Estimates for ideal, clean interfaces

{"compound": "CdS (10-10) (P6_3mc)/Ge (100) (Fd-3m) interface", "method": "ML-r²SCAN+rVV10", "work of separation [J/m²]": 0.99}
{"compound": "MnIr (112) (P4/mmm)/ZrSi2 (021) (Cmcm) interface", "method": "ML-r²SCAN+rVV10", "work of separation [J/m²]": 3.8}
{"compound": "Mo2C (101) (Pbcn)/Rb2Te (111) (Fm-3m) interface", "method": "ML-r²SCAN+rVV10", "remark": "this method failed a lab check: work of separation", "work of separation [J/m²]": 0.75}
{"compound": "SiTe2 (0001) (P-3m1)/Pt2Si (100) (I4/mmm) interface", "method": "ML-r²SCAN+rVV10", "work of separation [J/m²]": 1.01}
{"compound": "Fm-3m YH2(110) on C2/c LaNbO4(010)", "method": "ML-r²SCAN+rVV10", "remark": "this method failed a lab check: work of separation", "work of separation [J/m²]": 1.38}
{"compound": "Cs (110) (Im-3m)/Dy (0001) (P6_3/mmc) interface", "method": "ML-r²SCAN+rVV10", "work of separation [J/m²]": 0.55}
{"compound": "Bi3Se4 (0001) (R-3m)/Gd2BiO2 (103) (I4/mmm) interface", "method": "ML-r²SCAN+rVV10", "work of separation [J/m²]": 0.91}
{"compound": "P63/mmc PtSb(10-10) on Fm-3m MgS(100)", "method": "ML-r²SCAN+rVV10", "remark": "this method failed a lab check: work of separation", "work of separation [J/m²]": 0.28}
{"compound": "P31c Si3N4(10-10) on P-4m2 AlGaAs2(112) [zincblende (110)]", "method": "ML-r²SCAN+rVV10", "work of separation [J/m²]": 1.78}
{"compound": "ZnSnP2 (100) (I-42d)/PbTiO3 (110) (Pm-3m) interface", "method": "ML-r²SCAN+rVV10", "work of separation [J/m²]": 1.05}
{"compound": "YB12 (110) (Fm-3m)/NaAlF4 (010) (Cmcm) interface", "method": "ML-r²SCAN+rVV10", "remark": "this method failed a lab check: work of separation", "work of separation [J/m²]": 0.72}
{"compound": "Pm-3m ThRh3(111) on R-3m LiCoO2(0001)", "method": "ML-r²SCAN+rVV10", "remark": "this method failed a lab check: work of separation", "work of separation [J/m²]": 1.7}
{"compound": "C2/m Ta2Te3(20-1) on Pbam Pb3O4(100)", "method": "ML-r²SCAN+rVV10", "remark": "this method failed a lab check: work of separation", "work of separation [J/m²]": 0.35}
{"compound": "CaAg (001) (Cmcm)/Nb5Te4 (100) (I4/m) interface", "method": "ML-r²SCAN+rVV10", "work of separation [J/m²]": 0.83}
{"compound": "LiTl (100) (Pm-3m)/AgCd2GaS4 (100) (Pmn2_1) interface", "method": "ML-r²SCAN+rVV10", "remark": "this method failed a lab check: work of separation", "work of separation [J/m²]": 1.3}
{"compound": "Cmcm HfGe2(010) on Pbcn W2C(010)", "method": "ML-r²SCAN+rVV10", "work of separation [J/m²]": 3.84}
{"compound": "Ni (111)/RhSi (110) (FeSi type)", "method": "ML-r²SCAN+rVV10", "remark": "this method has passed no lab check, and failed one on pairs that react", "work of separation [J/m²]": 3.68}
{"compound": "Au (001)/Ca-terminated CaSnO3 (010) (orthorhombic perovskite type)", "method": "ML-r²SCAN+rVV10", "remark": "this method failed a lab check: a work of adhesion's change between two substrates", "work of separation [J/m²]": 0.89}
{"compound": "Au (001)/KCl (001) (rock salt type)", "method": "ML-r²SCAN+rVV10", "remark": "this method failed a lab check: a work of adhesion's change between two substrates", "work of separation [J/m²]": 0.42}
{"compound": "P213 CoSi(100) on Cmce Ba2PdF6(100)", "method": "ML-r²SCAN+rVV10", "remark": "this method failed a lab check: work of separation", "work of separation [J/m²]": 1.13}
{"compound": "TiRu (110) (Pm-3m)/GaP (110) (F-43m) interface", "method": "ML-r²SCAN+rVV10", "remark": "this method failed a lab check: work of separation", "work of separation [J/m²]": 2.96}
{"compound": "VH2 (110) (Fm-3m)/Ti (10-10) (P6_3/mmc) interface", "method": "ML-r²SCAN+rVV10", "work of separation [J/m²]": 3.98}
{"compound": "K (110)/Mo2C (111) (ζ-Fe2N type)", "method": "ML-r²SCAN+rVV10", "remark": "this method has passed no lab check, and failed one on pairs that react", "work of separation [J/m²]": 1.02}
{"compound": "Fm-3m Ag(100) on I4/mcm Co2B(110)", "method": "ML-r²SCAN+rVV10", "work of separation [J/m²]": 2.86}